These calculated values have been blurred a little, so none is exact

approximate HSE06 gives a nearest-neighbor pair of substitutional Si on the Hf sublattice and an Al atom occupying a Hf site in polar orthorhombic HfO2 (remark: the host may rearrange around Al_Hf–Si_Hf(+1); the host may rearrange around Al_Hf–Si_Hf(+2)) a +2/+1 charge-state transition energy above the VBM of 0.74 eV.
approximate HSE06 predicts that Hf on the Al site paired with Mg replacing an Al atom in θ-Al2O3 has a ε(+1/0) above the valence band maximum of 0.23 eV.